Estimates, from a fitted model

Columns: ML-estimated formation enthalpy [eV/atom]; ML-estimated modulus of compression [gigapascals]; ML-estimated volume per atom [Å³]; ML-estimated melting point [K]; ML-estimated Debye temperature θ_D [K]
cubic ZnF (F-43m, cubic), -1.8, 61, 13.94, 771, 280
Se0.91Te0.09, 0.01, 16, 27.5, 532, 160
RbAuI4, -0.63, 12, 41.0, 605, 98
Sc3Mn6Cr, -0.19, 100, 15.21, 1439, 400
K2PdI4, -1.1, 11, 41.8, 711, 120
K4TeOsBr6Cl6, -1.3, 15, 30.5, 687, 140
V4Fe, -0.10, 180, 13.06, 1760, 460
Se2CuNi0.99Cd0.01, -0.30, 79, 17.90, 1029, 240
molybdenum dinitride, -0.25, 330, 9.72, 1893, 740
LiIr2, -0.11, 200, 15.02, 1772, 280
europium hafnate, -3.7, 180, 13.28, 2520, 440
HfIr, -1.0, 210, 17.24, 3069, 230
BrNb3O7, -2.7, 80, 15.13, 1610, 370
SmGaO3, -3.1, 190, 11.34, 2025, 510
Cd0.69Mg0.31CO3, -1.8, 100, 10.80, 1251, 440
GaNa3H6, -0.18, 19, 12.68, 583, 380